Estimates for ideal, clean interfaces

| Crystal | Method | Remark | Work of separation W_sep [J/m2] |
|---|---|---|---|
| cubic SrF2(111)/trigonal TiS2(0001) interface | ML-predicted r²SCAN+rVV10 | - | 0.25 |
| Heusler Co2MnGe(110)/cubic ScPd3(111) interface | ML-predicted r²SCAN+rVV10 | - | 3.56 |
| hexagonal NbAu2(11-20)/cubic Pd3Sn(100) interface | ML-predicted r²SCAN+rVV10 | - | 3.68 |
| C15 ZrW2(111)/rhombohedral La4Ti3O12(0001) interface | ML-predicted r²SCAN+rVV10 | this method failed a lab check: work of separation | 2.58 |
| Heusler Co2MnSn(111)/hexagonal AuSn(0001) interface | ML-predicted r²SCAN+rVV10 | - | 3.49 |
| L12 VIr3(110)/orthorhombic ScGe(001) interface | ML-predicted r²SCAN+rVV10 | - | 4.42 |
| cubic SrTe(100)/cubic Li2AgSb(100) interface | ML-predicted r²SCAN+rVV10 | - | 0.87 |
| R-3c Ti2O3(0001) on P63/mmc MgMoN2(0001) | ML-predicted r²SCAN+rVV10 | this method failed a lab check: work of separation | 1.41 |
| I4/mcm Ta2Si(101) on I-42d AgAlTe2(101) | ML-predicted r²SCAN+rVV10 | this method failed a lab check: work of separation | 1.76 |
| body-centered tetragonal In(101)/rhombohedral CaCO3(0001) interface | ML-predicted r²SCAN+rVV10 | this method failed a lab check: work of separation | 0.33 |
| WC-type ZrTe(10-11)/monoclinic HfSe3(001) interface | ML-predicted r²SCAN+rVV10 | this method failed a lab check: work of separation | 1.68 |
| fcc Au(110)/orthorhombic IrGe(001) interface | ML-predicted r²SCAN+rVV10 | - | 2.23 |
| tetragonal MnPd(110)/orthorhombic V3B4(112) interface | ML-predicted r²SCAN+rVV10 | - | 3.52 |
| Fm-3m Rh(100) on I41/amd Mo2N(001) | ML-predicted r²SCAN+rVV10 | - | 4.31 |
| cubic PbTiO3(100)/rock-salt NaI(100) interface | ML-predicted r²SCAN+rVV10 | - | 0.47 |
| hcp Os(10-10)/hexagonal Dy(10-11) interface | ML-predicted r²SCAN+rVV10 | - | 4.29 |